Rough figures, taken from calculations and perturbed at random

approximate HSE06 gives the Si_Hf-Y_Hf complex in monoclinic HfO2 (remark: the host may rearrange around Si_Hf–Y_Hf(+1)) a (+2/+1) level measured from the valence band maximum of 0.78 eV.

approximate HSE06 gives a F_C substitution next to Ge substituting for Si in 4H-SiC (P63mc) a 0/-1 level relative to the VBM of 3.15 eV.